Estimated by a model fitted to DFT

| formula | theory | remark | work of separation [J/m²] |
|---|---|---|---|
| ErMg(110)/YMg(100) | surrogate r2SCAN+rVV10 | - | 2 |
| Si2N2O(110)/BeF2(10-10) | surrogate r2SCAN+rVV10 | - | 2.7 |
| Ce(111) on ThO2(111) (fluorite structure) | surrogate r2SCAN+rVV10 | this method failed a lab check: a work of adhesion's change between two substrates | 1.3 |
| SiC2N4(100)/KAs(001) | surrogate r2SCAN+rVV10 | - | 1 |
| Pt2Ge(10-10)/Sr3SiO(100) | surrogate r2SCAN+rVV10 | this method failed a lab check: work of separation | 2.3 |
| CuAu(101) on a C-terminated antiperovskite-type Ti3AlC(001) substrate | surrogate r2SCAN+rVV10 | this method has passed no lab check, and failed one on pairs that react | 2.6 |
| Ni(100)/As(0001) | surrogate r2SCAN+rVV10 | - | 2 |
| Im-3m W(110) on Pnma BiF3(100) | surrogate r2SCAN+rVV10 | this method failed a lab check: work of separation | 1.5 |
| ZnTe(110)/Xe(110) | surrogate r2SCAN+rVV10 | - | 0.2 |
| Sb(0001)/CuSe2(010) | surrogate r2SCAN+rVV10 | - | 0.4 |
| WC(10-10)/TaB(010) | surrogate r2SCAN+rVV10 | - | 5.7 |
| LaRu2(111)/PrHg(110) | surrogate r2SCAN+rVV10 | - | 2.4 |
| Au(111) on a FeB-type TiB(101) substrate | surrogate r2SCAN+rVV10 | this method has passed no lab check, and failed one on pairs that react | 2.9 |
| AgMg(110) on a fluorite-type SrF2(111) substrate | surrogate r2SCAN+rVV10 | this method failed a lab check: a work of adhesion's change between two substrates | 0.4 |
| Ta(100)/CaGa2As2(11-20) | surrogate r2SCAN+rVV10 | this method failed a lab check: work of separation | 2.6 |
| FeNi3(100)/HfRu(100) | surrogate r2SCAN+rVV10 | - | 4.7 |
| SiO2(100) [I-42d]/Ca4Sb2O(001) | surrogate r2SCAN+rVV10 | - | 1.3 |
| P63/mmc Tc(0001) on R-3 ZnPdF6(0001) | surrogate r2SCAN+rVV10 | this method failed a lab check: work of separation | 3.7 |
| Ru(10-10)/Tc(10-10) | surrogate r2SCAN+rVV10 | - | 6.6 |
| YCu5(10-10)/GeSe(100) | surrogate r2SCAN+rVV10 | this method failed a lab check: work of separation | 1.7 |
| V3Ge(110)/NbGe2(10-10) | surrogate r2SCAN+rVV10 | - | 5 |
| ZrB2(10-11)/MgB2(10-11) | surrogate r2SCAN+rVV10 | - | 5 |
| NaI(100)/NdN(100) | surrogate r2SCAN+rVV10 | - | 0.4 |
| NdHg(100)/ZnO(10-10) | surrogate r2SCAN+rVV10 | this method failed a lab check: work of separation | 2.4 |